| formula | symmetry | method | remark | result |
|---|---|---|---|---|
| a-Hf–Si–Zr–O–N (26.2 at.% Hf, 6.4 at.% Si, 2.8 at.% Zr, 52.3 at.% O and 12.3 at.% N) | - | ML-r2SCAN+rVV10 | a learned potential made the glass | Young modulus 144 GPa |
| Rb13Sc17O32 | I-4 | ML-r2SCAN+U | - | E_f -3.10 eV per atom |
| Ba3B2S6 | C2/m | ML-HSE06 hybrid DFT | - | estimated bandgap 2.98 eV |
| InTiSbO6(10-12) surface | P-31c | ML-r2SCAN meta-GGA | - | valence band maximum below the vacuum level 7.37 eV |
| Li2ReMo6S15 | Imm2 | ML-r2SCAN+rVV10 | - | conduction-band effective mass 4.2 mₑ |
| Ta35Al7V6MoW29 | C2 | ML-r2SCAN meta-GGA | - | K0 239 GPa |
| a-SbTeSe (atomic ratio Sb:Te:Se = 34:41:25) | - | ML-r2SCAN+rVV10 | a learned potential made the glass | Young modulus 20.4 GPa |
| ScBiO3 | R-3 | ML-HSE06 hybrid DFT | - | high-frequency relative permittivity 4.53 |